Estimated by a model fitted to DFT

According to ML-estimated HSE06 hybrid DFT, a lithium–silver defect pair (Li_i–Ag_Ga) in GaAs (remark: shallow levels aren't counted) has a transition level above valence band (0/-1) of 0.23 eV.
At the surrogate HSE06 hybrid DFT level, a beryllium–beryllium defect pair (Be_i–Be_Hf) in monoclinic HfO2 (P21/c) (remark: shallow levels aren't counted) shows a transition level above valence band (+2/0) of 0.78 eV.
According to estimated HSE06 hybrid DFT, a phosphorus–gallium defect pair (P_O–Ga_Si) in alpha-quartz SiO2 (P3221) has a binding energy (positive if they attract) (Ga_Si(0) + P_O(+2) → Ga_Si–P_O(+2)) of 4.63 eV.
At the ML-estimated r2SCAN meta-GGA level, cobalt hopping between interstitial positions in tetragonal ZrO2 (P42/nmc) (singly positive) shows a migration barrier of 1.99 eV.
At the estimated HSE06 hybrid DFT level, a lanthanum–indium defect pair (La_Hf–In_Hf) in ordered Hf0.5Zr0.5O2 (Pc) (ordered alloy) shows a binding energy (positive if they attract) (In_Hf(+1) + La_Hf(+1) → In_Hf–La_Hf(+2)) of 0.83 eV.
According to ML-HSE06 hybrid DFT, chromium hopping between interstitial positions in rutile SnO2 (P42/mnm) (singly positive) has a migration barrier of 0.43 eV.
According to ML-estimated r2SCAN meta-GGA, vanadium hopping between interstitial positions in rutile GeO2 (P42/mnm) (net charge +5) has a migration barrier of 1.07 eV.
At the ML-r2SCAN meta-GGA level, V_B-mediated Ca_B diffusion in zincblende BAs (F-43m) (doubly positive) shows a migration barrier of 3.63 eV.